Learned estimates of DFT results for materials that may not exist (not first-principles results):

the Cu2CdSnTe4(101)/Ga2AsP(112) [zincblende (110)] interface was studied in ML-r2SCAN+rVV10 with HSE06 band edges, where its VBO (film − the substrate) equals 0.30 eV.